A fitted model's guesses (not first-principles results)

## amorphous SiO2/HfO2 gate stack with 50% Ge–50% Sr oxide dipole layer
ML-r²SCAN results
remark: a learned potential made the glass; this method failed a lab check; the HfO2 is largely crystalline
threshold shift: -0.633 V